# Learned estimates of DFT results for known or invented materials

Calculations on R-3m KNdS2(0001) on Fm-3m Au(111), fit 2 with ML-r2SCAN+rVV10 (remark: this method failed a lab check) yield a work of separation of 0.44 J/m2.
With ML-r2SCAN+rVV10, we obtain for a film of orthorhombic ZnSiN$_2$(010) on rhombohedral Bi(0001) (remark: this method failed a lab check) a work of separation of 0.57 J/m2.
Calculations on a film of trigonal ZrTe$_2$(0001) on rhombohedral KSmS$_2$(10$\bar{1}$4) with ML-r2SCAN+rVV10 (remark: this method failed a lab check) yield a work of separation of 0.32 J/m2.
Calculations on a film of hexagonal NbN(10$\bar{1}$0) on hexagonal AlN(0001)B, coincidence cell 3 with ML-r2SCAN+rVV10 (remark: this method failed a lab check) yield a work of separation of 2.09 J/m2.
Calculations on P213 FeSi(110) on R-3m KPrO2(0001) with ML-r2SCAN+rVV10 (remark: this method failed a lab check) yield a work of separation of 0.42 J/m2.
Calculations on a film of orthorhombic BeSiN$_2$(100) on rhombohedral Al$_2$O$_3$(01$\bar{1}$2) with ML-r2SCAN+rVV10 (remark: this method failed a lab check) yield a work of separation of 2.81 J/m2.
With ML-r2SCAN+rVV10, we obtain for a film of cubic Co$_2$MnSi(110) on ζ-Fe2N-type W$_2$C(010) (remark: this method failed a lab check) a work of separation of 4.49 J/m2.
Calculations on a film of cubic LiZn(100) on orthorhombic CoB(110) with ML-r2SCAN+rVV10 (remark: this method failed a lab check) yield a work of separation of 2.96 J/m2.
With ML-r2SCAN+rVV10, we obtain for a film of cubic CdS(110) on hexagonal GaN(11$\bar{2}$0) (remark: this method failed a lab check) a work of separation of 0.89 J/m2.
With ML-r2SCAN+rVV10, we obtain for a film of cubic Na$_2$S(111) on cubic NaF(100) (remark: this method failed a lab check) a work of separation of 0.32 J/m2.
With ML-r2SCAN+rVV10, we obtain for R-3m CuAlO2(01-12) on C2/m NbSb2(001) (remark: this method failed a lab check) a work of separation of 1.48 J/m2.
With ML-r2SCAN+rVV10, we obtain for a film of cubic HfO$_2$(111) on kesterite-type Cu$_2$ZnSnS$_4$(100) (remark: this method failed a lab check) a work of separation of 0.56 J/m2.
Calculations on a film of orthorhombic MoO$_3$(100) on cubic HfN(100) with ML-r2SCAN+rVV10 (remark: this method failed a lab check) yield a work of separation of 2.97 J/m2.
With ML-r2SCAN+rVV10, we obtain for a film of cubic BaSnO$_3$(110) on B2 TlCl(100) (remark: this method failed a lab check) a work of separation of 0.54 J/m2.
With ML-r2SCAN+rVV10, we obtain for a film of trigonal La$_2$O$_2$S(01$\bar{1}$1) on cubic ZrN(100) (remark: this method failed a lab check) a work of separation of 1.14 J/m2.
With ML-r2SCAN+rVV10, we obtain for Pnma PdGe(011) on Ibam SiS2(010) (remark: this method failed a lab check) a work of separation of 0.26 J/m2.
Calculations on a film of trigonal BaZnO$_2$(01$\bar{1}$2) on orthorhombic perovskite KNbO$_3$(100), coincidence cell 2 with ML-r2SCAN+rVV10 (remark: this method failed a lab check) yield a work of separation of 1.11 J/m2.
Calculations on a film of tetragonal WSi$_2$(110) on tetragonal AlInAs$_2$(112) [zincblende (110)] with ML-r2SCAN+rVV10 (remark: this method failed a lab check) yield a work of separation of 1.65 J/m2.
With ML-r2SCAN+rVV10, we obtain for a film of cubic LaCd(111) on hexagonal MoSe$_2$(0001) (remark: this method failed a lab check) a work of separation of 1.04 J/m2.
Calculations on a film of tetragonal TaO$_2$(110) on wurtz-stannite AgCd$_2$GaS$_4$(110) with ML-r2SCAN+rVV10 (remark: this method failed a lab check) yield a work of separation of 0.79 J/m2.
With ML-r2SCAN+rVV10, we obtain for a film of orthorhombic BaZnOS(001) on hexagonal WSe$_2$(0001) (remark: this method failed a lab check) a work of separation of 0.36 J/m2.
With ML-r2SCAN+rVV10, we obtain for a film of face-centered cubic Al(111) on orthorhombic BaCu$_2$S$_2$(101) (remark: this method failed a lab check) a work of separation of 1.27 J/m2.
Calculations on Pnma LaInO3(100) on Pnma TiB(001) with ML-r2SCAN+rVV10 (remark: this method failed a lab check) yield a work of separation of 3.47 J/m2.
Calculations on a film of orthorhombic ScGe$_2$(010) on cubic AgCl(110) with ML-r2SCAN+rVV10 (remark: this method failed a lab check) yield a work of separation of 1.81 J/m2.